Machine-learning estimates for materials that may not exist (not simulated directly).

compound & symmetry & method & ⟨ħω_LO⟩ [meV] \\
\hline
orthorhombic strontium trisulfide & P21212 & ML-r²SCAN+rVV10 and r²SCAN & 19.3 \\
hexagonal Pr4AsS3Cl3 & P63mc & ML-r2SCAN meta-GGA & 29.2 \\
triclinic Fe2GeO5 & P-1 & ML-r2SCAN meta-GGA & 72.5 \\
MnGeON & Pmc21 & ML-r2SCAN meta-GGA & 56.5 \\
Cs2SrV2Cd2Br2O8 & Cm & ML-r2SCAN meta-GGA & 28.2 \\
monoclinic thorium dioxide & P21/c & ML-r2SCAN meta-GGA & 68.1 \\
monoclinic La3Si3O10F & P21/c & ML-r2SCAN meta-GGA & 53.9 \\
monoclinic GeCdOBr2 & P21/c & ML-r2SCAN meta-GGA & 24.0 \\
SmAgSe2 & P212121 & ML-r2SCAN meta-GGA & 22.7 \\
BeSiSbP & C2 & ML-r2SCAN meta-GGA & 53.4 \\
orthorhombic TmKGe7S9 & Pnma & ML-r²SCAN+rVV10 and r²SCAN & 26.7 \\
TlBr & Cmcm & ML-r²SCAN+rVV10 and r²SCAN & 15.2 \\
SnMoSe3O2 & Pbam & ML-r2SCAN meta-GGA & 37.8 \\
triclinic Sr3Ge2B6S16 & P-1 & ML-r2SCAN meta-GGA & 26.0 \\
orthorhombic zirconium tungstate & Pmn21 & ML-r2SCAN meta-GGA & 68.5 \\
Ga3AsSe3 & Pnma & ML-r²SCAN+rVV10 and r²SCAN & 25.7 \\
orthorhombic MgCa2SbN & Cmc21 & ML-r²SCAN+rVV10 and r²SCAN & 41.3 \\
Rb2InTe2 & P21/c & ML-r2SCAN meta-GGA & 12.3 \\
monoclinic Hf4Pb5SiO15 & Cm & ML-r2SCAN meta-GGA & 53.2 \\
rhombohedral magnesium bismuthide & R-3 & ML-r2SCAN meta-GGA & 23.2 \\
tetragonal TiZnCu2O4 & I-42m & ML-r2SCAN meta-GGA & 51.9 \\
monoclinic Zr2CN4 & P21/c & ML-r2SCAN meta-GGA & 67.8 \\
orthorhombic BiSrF5 & Pbcm & ML-r2SCAN meta-GGA & 43.6 \\
FrLi3Hf2Cl8 & C2/m & ML-r2SCAN meta-GGA & 24.8 \\
hexagonal TlPr5As2O13F2 & P63mc & ML-r2SCAN meta-GGA & 49.8 \\
Si2SnTe3S3 & P-1 & ML-r²SCAN+rVV10 and r²SCAN & 27.2 \\
orthorhombic TeTiNb2O10 & Fddd & ML-r2SCAN meta-GGA & 79.4 \\
monoclinic Sr3Sb2Ge4O14 & C2 & ML-r2SCAN meta-GGA & 46.6 \\
monoclinic SnCaBa2Se4 & P2/m & ML-r²SCAN+rVV10 and r²SCAN & 19.2 \\
trigonal Mg2CaP2 & P-3m1 & ML-r2SCAN meta-GGA & 42.8 \\
monoclinic Cu2BaO2 & P2/m & ML-r2SCAN meta-GGA & 27.8 \\
monoclinic V2Te3O8 & C2/c & ML-r2SCAN meta-GGA & 55.6 \\